Surrogate-model predictions for possibly hypothetical materials (not simulated directly):

[ML-r²SCAN with HSE06's shift] amorphous Al59Se41 oxide (remark: a learned potential made the glass; this method failed a lab check): predicted Tauc gap = 4.77 eV
[ML-r²SCAN with HSE06's shift] Nb–Zr–O glass (23.3 at.% Nb, 6.2 at.% Zr and 70.5 at.% O) (remark: a learned potential made the glass; this method failed a lab check): predicted Tauc gap = 4.21 eV
[ML-r²SCAN with HSE06's shift] B–Sr–Mg–O–N glass (26 at.% B, 14.2 at.% Sr, 8.8 at.% Mg, 28.5 at.% O and 22.4 at.% N) (remark: a learned potential made the glass; this method failed a lab check): predicted Tauc gap = 4.34 eV
[ML-r²SCAN with HSE06's shift] Zr–Al–O glass (28.5 at.% Zr, 5.8 at.% Al and 65.7 at.% O) (remark: a learned potential made the glass; this method failed a lab check): predicted Tauc gap = 5.16 eV
[ML-r²SCAN with HSE06's shift] amorphous B72Sr28 oxide (remark: a learned potential made the glass; this method failed a lab check): predicted Tauc gap = 6.71 eV
[ML-r²SCAN with HSE06's shift] amorphous Zr78Ge22 oxide (remark: a learned potential made the glass; this method failed a lab check): predicted Tauc gap = 5.14 eV
[ML-r²SCAN with HSE06's shift] Si–Al–Te–O glass (17.5 at.% Si, 10.2 at.% Al, 7.4 at.% Te and 65 at.% O) (remark: a learned potential made the glass; this method failed a lab check): predicted Tauc gap = 4.41 eV
[ML-r²SCAN with HSE06's shift] amorphous Ba53Si47 oxide (remark: a learned potential made the glass; this method failed a lab check): predicted Tauc gap = 5.64 eV
[ML-r²SCAN with HSE06's shift] Si–Ge–O–N glass (38 at.% Si, 3.3 at.% Ge, 11.2 at.% O and 47.6 at.% N) (remark: a learned potential made the glass; this method failed a lab check): predicted Tauc gap = 4.40 eV
[ML-r²SCAN with HSE06's shift] Ti–Zr–Ta–O glass (20.56 at.% Ti, 11.61 at.% Zr, 1 at.% Ta and 66.83 at.% O) (remark: a learned potential made the glass; this method failed a lab check): predicted Tauc gap = 4.15 eV
[ML-r²SCAN with HSE06's shift] Bi–Li–Nb–O glass (29.8 at.% Bi, 5.6 at.% Li, 4.8 at.% Nb and 59.7 at.% O) (remark: a learned potential made the glass; this method failed a lab check): predicted Tauc gap = 3.21 eV
[ML-r²SCAN with HSE06's shift] Sn–Ge–W–O glass (17.2 at.% Sn, 8.2 at.% Ge, 6 at.% W and 68.7 at.% O) (remark: a learned potential made the glass; this method failed a lab check): predicted Tauc gap = 3.52 eV
[ML-r²SCAN with HSE06's shift] Ta–Ga–O glass (22.4 at.% Ta, 8.7 at.% Ga and 68.9 at.% O) (remark: a learned potential made the glass; this method failed a lab check): predicted Tauc gap = 4.79 eV
[ML-r²SCAN with HSE06's shift] Ta–Ba–Zn–O glass (16.8 at.% Ta, 14.2 at.% Ba, 6.4 at.% Zn and 62.6 at.% O) (remark: a learned potential made the glass; this method failed a lab check): predicted Tauc gap = 5.08 eV
[ML-r²SCAN with HSE06's shift] MgTeSe glass (atomic ratio Mg:Te:Se = 9:19:72) (remark: a learned potential made the glass; this method failed a lab check): predicted Tauc gap = 1.09 eV
[ML-r²SCAN with HSE06's shift] amorphous Ta82Pb18 oxide (remark: a learned potential made the glass; this method failed a lab check): predicted Tauc gap = 4.41 eV